Estimates, from a fitted model

# ML-estimated average atomic volume [Å³]; ML-estimated energy of formation [eV/atom]; ML-estimated thermal conductivity κ [W/(m K)]
V0.2CuPC1.8O6: 13.14, -1.6, 3.81
PrFeGe: 20.2, -0.59, 3.30
C10H3Br2F2TeN2: 14.82, -0.01, 1.79
LiH6Ge4S3 (space group I-42d): 16.77, -0.21, 2.13
Ti5In4Ni2: 17.38, -0.35, 4.73
Ba3As3OsBrO12: 16.80, -2.2, 1.65
CsHoS2O6: 17.03, -2.3, 1.47
Ba2YbNbCe0.0171La0.0009O6.04: 14.75, -3.5, 3.02
Ba3ScSiO3Cl7: 23.7, -3.0, 1.01
SrSiGaPCl4: 26.1, -1.5, 0.91
ErAgIn2: 22.3, -0.44, 27.9
ZrRhGa5: 16.67, -0.60, 24.7
Y3Co29Si4B10: 10.68, -0.40, 8.4
SbTe2Pt2: 22.9, -0.39, 11.8
H6PtC4Br2N2: 13.41, -0.12, 1.95
Ag4SnBi10: 27.9, 0.03, 10.3
K14Nb2Ga3Cl3O15: 19.62, -2.2, 1.12
MgBa9O: 54.3, -0.47, 0.62
Zr0.7Hf0.3Pd3: 15.64, -0.9, 30.8
ScH9CSe2SO10: 10.96, -1.3, 1.03
RbAsH7Se6: 19.94, -0.26, 0.84
TaH8N2F7 (space group P21/c): 9.06, -1.7, 1.54
Li3Au2: 15.48, -0.43, 75
EuIrNi4Si2: 14.24, -0.60, 12.5